amorphous As0.33Sb0.21Te0.46
functional: ML-HSE06
remark: a learned potential made the glass
estimated band gap excluding tail states: 1.27 eV

amorphous Al0.31Si0.24Ta0.23Mg0.22O1.74
functional: ML-HSE06
remark: a learned potential made the glass
estimated band gap including tail states: 5.16 eV

amorphous AlYScOxNy (Al:Y:Sc = 62:31:7, O:N = 85:15)
functional: ML-r2SCAN
remark: a learned potential made the glass
estimated band gap including tail states: 3.41 eV

amorphous SiLaAlOxNy (Si:La:Al = 59:25:16, O:N = 67:33)
functional: ML-HSE06
remark: a learned potential made the glass
estimated band gap including tail states: 4.34 eV